Approximate values from a learned model for possibly hypothetical materials (not first-principles results):

Crystal  Theory  Remark  Interface separation energy [J m-2]
V3Si(100)/Nb2AlC(0001) stack  ML-r2SCAN+rVV10  this method failed a lab check  4.68
RbTbSe2(0001)/Sr3SiO(100) stack  ML-r2SCAN+rVV10  this method failed a lab check  0.74
As2Se3(010)/ZnTe(110) stack  ML-r2SCAN+rVV10  this method failed a lab check  0.23
ZrGeTe4(010)/V2O5(001) stack  ML-r2SCAN+rVV10  this method failed a lab check  0.33
TaSi2(10-10)/NdZn(110) stack  ML-r2SCAN+rVV10  this method failed a lab check  3.01
TiGa3(101)/KO(110) stack  ML-r2SCAN+rVV10  this method failed a lab check  1.52
ZrSi2(021)/MgAu(110) stack  ML-r2SCAN+rVV10  this method failed a lab check  1.89
Ca2Al2O5(010)/Bi2OS2(001) stack  ML-r2SCAN+rVV10  this method failed a lab check  0.84